Estimates, from a fitted model

Columns: ML-estimated volume per atom [Å³]; ML-estimated Debye temperature θ_D [kelvin]; ML-estimated thermal conductivity [W/(cm K)]
NiSO3: 11.1 490 0.051
TaH5Ga3NI5: 25 139 0.0124
NaCeF$_{5}$: 14.4 296 0.0251
tetragonal SmCo₄Sn₂ (space group P4₂/mnm, No. 136): 16.3 289 0.067
CsCdPrS$_{3}$: 29 194 0.0091
CrP$_{3}$H$_{9}$Nb$_{3}$O$_{3}$: 10.7 430 0.0260
Na$_{3}$K$_{3}$Al$_{2}$F$_{12}$: 13.6 420 0.0203
Zn$_{0.6}$Mg$_{0.4}$O: 11.9 491 0.176
I$_{13}$OsSe$_{6}$: 37 107 0.0077
CeNb$_{6}$Se$_{8}$: 21 272 0.0180
YbGaB$_{4}$: 10.3 563 0.242
NbCu$_{2}$Te$_{3}$: 25 195 0.0295
BaPI (space group No. 64): 35 168 0.0091
LiBaCr$_{5}$O$_{9}$: 11.0 497 0.0297
Sr$_{5}$Al$_{2}$C$_{2}$O$_{6}$F$_{12}$: 13.3 386 0.0124
CsCdIn$_{0.96}$Sc$_{0.04}$Te$_{3}$: 39 127 0.00476
NbIO$_{5}$: 14.7 309 0.0159
GaH$_{6}$C$_{2}$SeF$_{3}$: 11.7 210 0.0115
CeNdS$_{2}$F$_{2}$: 18.5 338 0.0206
SrYb$_{6}$Ge$_{7}$O$_{24}$: 12.8 437 0.0358
Ba$_{6}$B$_{3}$CrS$_{12}$: 25 234 0.0089
Nd$_{2}$O$_{13}$S$_{2}$Zr$_{2}$ (space group No. 2): 13.4 420 0.0259
La$_{3}$Zn$_{3}$Pd$_{2}$SbO$_{14}$: 13.1 377 0.0197
H$_{10}$CdC$_{3}$Br$_{2}$N$_{2}$: 11.8 229 0.0103
NaSn$_{6}$NCl$_{18}$: 27 160 0.0064
Tl$_{3}$Fe$_{4}$PdO$_{11}$: 12.3 334 0.0374
MgAlPd$_{2}$: 14.8 295 0.83
SrRb$_{9}$B$_{15}$CO$_{30}$ (space group No. 163): 14.2 343 0.0165
LaV$_{2}$Ga$_{4}$: 17.5 367 0.0472
BCu₂Ni: 9.9 407 0.422
K$_{2}$EuTe$_{5}$Ge: 35 134 0.0064
Gd$_{3}$S$_{2}$NO: 19.6 293 0.0215